Task: estimate the ML-r2SCAN+rVV10 result for ordered Hf0.75Ti0.25S2 (R-3m) (at a temperature of 300 K).
Answer: CV/V 1.7 MJ/(m³ K)

Task: estimate the ML-r2SCAN with HSE06 band edges result for a fluorine dopant on a selenium site in Ga2Se3 (digallium triselenide) (P6_1) (at the defect's most favorable μ limit) (remark: further charges may be stable).
Answer: defect formation energy at the valence band maximum (q = -1) 2.6 eV